A fitted model's guesses for real and hypothetical materials (not calculations).

## NaSbF6 (Fm-3m), (111) surface
ML-r²SCAN results
IP: 10.20 eV